The following values are all machine-learning estimates of the named functional's results, rather than calculations or measurements. Some random noise has been added.

In this work, the impurity-modified work of separation for an overlayer of TiN(001) on Ti-ended 211 MAX-type Ti2AlC(0001) with an amount of O equivalent to 1/3 ML at the buried interface (remark: this method has passed no lab check, and failed one on pairs that react) at the estimated r2SCAN+rVV10 level is 1.53 J/m2.
As for an interface between YPt2 and Si(110) containing Ga on the Si sublattice (remark: an idealized interface), the segregation energy per atom (most stable interface position minus a position inside the semiconductor) with estimated r2SCAN comes out at about -0.8 eV.
The estimated HSE06 functional places the neutral-pair binding energy for C at a site normally held by Zr in the first coordination shell of a single Bi atom replacing O in monoclinic ZrO2 at 2.8 eV.
Based on estimated r2SCAN, the interfacial work of separation (both surfaces relaxed, impurity retained by the one that binds it more strongly) for an interface holding F at a dose of 3.0e14 cm^-2 between In(101) and Hf-ended orthorhombic perovskite-type SrHfO3(101) (remark: not checked against measurements) is estimated at 0.80 J/m2.
Next is an interstitial Mn atom at the junction of amorphous Al2Ti2O7 and Si(001) (remark: an idealized interface; a learned potential made the glass), where estimated r2SCAN puts the solute segregation energy (energy with the dopant at its preferred interface site less that with it in the semiconductor) at about 0.2 eV.
For M′-fergusonite-type YTaO4(-111) covered first with H at a coverage of 1/4 ML and then with Cd(0001) (remark: this method failed a lab check: a work of adhesion's change between two substrates), we find the estimated r2SCAN+rVV10 work of separation (relaxed separated slabs minus the joined interface, per unit area, with the impurity on its preferred side) to be 0.6 J/m².
